Q: What does ML-r2SCAN give for KZnInSe3 (space group Cmcm)?
A: The clamped-ion permittivity ε∞ computed with the r2SCAN functional is 6.2.

Q: What does ML-r2SCAN give for Ba2Y2S5 (space group P2/m)?
A: The clamped-ion permittivity ε∞ computed with the r2SCAN functional is 5.1.

Q: What does ML-r2SCAN give for V2Pt2O7 (space group P212121)?
A: The clamped-ion permittivity ε∞ computed with the r2SCAN functional is 11.

Task: estimate the ML-HSE06 result for triclinic NaTiSi2O6.
Answer: ε_inf 3.0

Q: What does ML-r2SCAN give for LiLaP4O12 (space group C2/c)?
A: The ε_inf is 2.6.

Task: estimate the ML-r2SCAN result for AlV3O9 (space group C2/c).
Answer: ε_inf 3.8

Q: What does ML-HSE06 give for BaCaZr2O6 (space group I4mm)?
A: The ε_inf is 4.0.

Task: estimate the ML-HSE06 result for NbV3O10 (space group R-3m).
Answer: ε_inf 5.1